ML estimates for possibly hypothetical materials (not simulated directly)

orthorhombic ScHf<sub>3</sub>Co<sub>4</sub> (space group Pmmm, orthorhombic); ML-r2SCAN; intrinsic resistivity at 300 K 13 micro-ohm cm
tetragonal Bi<sub>3</sub>B<sub>2</sub> (space group P4/mbm, tetragonal); ML-r2SCAN; intrinsic resistivity at 300 K 35 micro-ohm cm
monoclinic SrAu<sub>2</sub>Sb<sub>2</sub> (space group P2<sub>1</sub>/m, monoclinic); ML-PBEsol; intrinsic resistivity at 300 K 40 micro-ohm cm
cubic RbZn<sub>2</sub> (space group Fd-3m, cubic); ML-r2SCAN; intrinsic resistivity at 300 K 38 micro-ohm cm
monoclinic MnCo<sub>3</sub>P<sub>4</sub> (space group Pm, monoclinic); ML-r2SCAN; intrinsic resistivity at 300 K 46 micro-ohm cm
hexagonal LaIr<sub>3</sub> (space group P6<sub>3</sub>/mmc, hexagonal); ML-r2SCAN; intrinsic resistivity at 300 K 96 micro-ohm cm
hexagonal NiSn<sub>2</sub>Te<sub>9</sub>S<sub>6</sub> (space group P6<sub>3</sub>22, hexagonal); ML-PBEsol; intrinsic resistivity at 300 K 112 micro-ohm cm
orthorhombic Co<sub>2</sub>SiB<sub>2</sub> (space group Cmmm, orthorhombic); ML-PBEsol with spin–orbit coupling; intrinsic resistivity at 300 K 21 micro-ohm cm